Surrogate-model predictions

P42/n Hf3Ge(100) on Cmcm ZrSi(010); estimated r2SCAN+rVV10; work of interfacial separation 3.2 J/m^2
rutile RuO₂(100)/monoclinic As₂Se₃(010); estimated r2SCAN+rVV10 (remark: this method failed a lab check: work of separation); work of interfacial separation 0.5 J/m^2
Fm-3m ZrC(100) on Pm-3m Fe4N(100); estimated r2SCAN+rVV10; work of interfacial separation 3.8 J/m^2
Ca(111)/CaO(001) interface; estimated r2SCAN+rVV10 (remark: this method failed a lab check: a work of adhesion's change between two substrates); work of separation (WoS) 0.6 J/m^2
P-62m TaN(10-10) on R-3m RbErS2(0001); estimated r2SCAN+rVV10 (remark: this method failed a lab check: work of separation); work of interfacial separation 0.4 J/m^2
WC-type MoP(0001)/cubic MgAl₂O₄(110); estimated r2SCAN+rVV10 (remark: this method failed a lab check: work of separation); work of interfacial separation 1.7 J/m^2
I-42d MgGeP2(001) on Fm-3m Mg2Sn(111); estimated r2SCAN+rVV10; work of interfacial separation 1.2 J/m^2
hexagonal NbN(101̄2)/hexagonal Nb₂GaC(101̄0); estimated r2SCAN+rVV10; work of interfacial separation 2.5 J/m^2
Ama2 Sr2GeSe4(100) on Fm-3m Mg2Si(110); estimated r2SCAN+rVV10; work of interfacial separation 0.8 J/m^2
hexagonal ZrB₂(0001)/perovskite LaRhO₃(110); estimated r2SCAN+rVV10 (remark: this method failed a lab check: work of separation); work of interfacial separation 4.7 J/m^2
Fm-3m Rb2TeCl6(111) on Pmmm KAuO2(001); estimated r2SCAN+rVV10; work of interfacial separation 0.3 J/m^2
tetragonal La₂Pd₂O₅(100)/cubic KMgF₃(100); estimated r2SCAN+rVV10; work of interfacial separation 0.7 J/m^2
bcc Mo(110)/cubic Rb₂O(110); estimated r2SCAN+rVV10 (remark: this method failed a lab check: work of separation); work of interfacial separation 1.2 J/m^2
CsCl-type HoHg(110)/MAX-phase Zr₂InN(0001); estimated r2SCAN+rVV10; work of interfacial separation 2.8 J/m^2
cubic CoGa(110)/hexagonal Re(0001); estimated r2SCAN+rVV10; work of interfacial separation 4.2 J/m^2
cubic YZn(111)/cubic Fe(110); estimated r2SCAN+rVV10; work of interfacial separation 3.3 J/m^2